Neural-network predictions (not calculations).

Calculations on MgMnGeTe3 (Pmn2_1) with ML-r2SCAN yield a largest thickness coupling k2 of 0.32 %. With ML-r2SCAN, we obtain for AgMgCdSiS4 (I-4) a largest thickness coupling k2 of 1.47 %. Calculations on BaGeRuO6 (P312) with ML-r2SCAN and HSE06 yield a largest thickness coupling k2 of 0.42 %. With ML-r2SCAN and HSE06, we obtain for GdLu7O12 (I2_12_12_1) a largest thickness coupling k2 of 0.00 %. Calculations on Sr2SnP2 (Ama2) with ML-r2SCAN+rVV10 and r2SCAN yield a largest thickness coupling k2 of 0.77 %. Calculations on Mg4CoO5 (I4_1md) with ML-r2SCAN+U and PBEsol+U yield a largest thickness coupling k2 of 0.44 %. Calculations on Si2HCl (P3m1) with ML-r2SCAN yield a largest thickness coupling k2 of 1.77 %. With ML-PBEsol+U, we obtain for LaY2In2FeO9 (P1) a largest thickness coupling k2 of 0.80 %. Calculations on SrAg2ZrSe4 (I222) with ML-r2SCAN+rVV10 and r2SCAN yield a largest thickness coupling k2 of 1.14 %. Calculations on CaSrZn2O2Te2 (P3m1) with ML-r2SCAN yield a largest thickness coupling k2 of 1.94 %. Calculations on YCr2VO6 (R3) with ML-r2SCAN+U and HSE06 yield a largest thickness coupling k2 of 1.86 %. Calculations on GeS2 (Fdd2) with ML-r2SCAN+rVV10 and r2SCAN yield a largest thickness coupling k2 of 0.37 %. With ML-r2SCAN+U and HSE06, we obtain for CoVSbO6 (Pm) a largest thickness coupling k2 of 1.24 %. Calculations on Ca2ZrNb4SnO16 (Pmc2_1) with ML-r2SCAN yield a largest thickness coupling k2 of 4.84 %. With ML-r2SCAN+rVV10 and r2SCAN, we obtain for VOI3 (C2) a largest thickness coupling k2 of 18.06 %. Calculations on Sr3CaNi2Mo2O12 (P1) with ML-r2SCAN+U and HSE06 yield a largest thickness coupling k2 of 0.51 %. With ML-r2SCAN+rVV10 and r2SCAN, we obtain for WMo3S8 (P-6m2) a largest thickness coupling k2 of 0.04 %. With ML-r2SCAN, we obtain for ZnGeAsP (Cc) a largest thickness coupling k2 of 0.14 %. With ML-r2SCAN+rVV10 and r2SCAN, we obtain for TiGeTe4 (Cmc2_1) a largest thickness coupling k2 of 2.46 %. With ML-r2SCAN+rVV10 and r2SCAN, we obtain for Ag2CdSnTe4 (I-4) a largest thickness coupling k2 of 0.16 %. With ML-r2SCAN, we obtain for KSbB2O6 (Cc) a largest thickness coupling k2 of 0.78 %. Calculations on Cd4O3S (Pmn2_1) with ML-r2SCAN+rVV10 and r2SCAN yield a largest thickness coupling k2 of 8.40 %. With ML-r2SCAN, we obtain for HgBeTe2 (I-42d) a largest thickness coupling k2 of 0.09 %. Calculations on LiCdN (P6_3mc) with ML-r2SCAN+rVV10 and r2SCAN yield a largest thickness coupling k2 of 1.77 %. With ML-r2SCAN+rVV10 and r2SCAN, we obtain for SrRh2Se4 (P-6) a largest thickness coupling k2 of 0.27 %. With ML-r2SCAN, we obtain for KLiBr2O6 (P-4m2) a largest thickness coupling k2 of 1.98 %. Calculations on Ca3GeO5 (R3m) with ML-r2SCAN yield a largest thickness coupling k2 of 2.04 %. With ML-r2SCAN and HSE06, we obtain for SrNiIrO6 (P312) a largest thickness coupling k2 of 0.17 %. Calculations on KBaIrH6 (F-43m) with ML-r2SCAN yield a largest thickness coupling k2 of 2.46 %. With ML-r2SCAN, we obtain for HgHVO4 (P1) a largest thickness coupling k2 of 3.54 %. Calculations on ScY2SnO6 (R3) with ML-r2SCAN+U and HSE06 yield a largest thickness coupling k2 of 6.50 %. Calculations on Y4Zr3O12 (P1) with ML-r2SCAN yield a largest thickness coupling k2 of 1.54 %.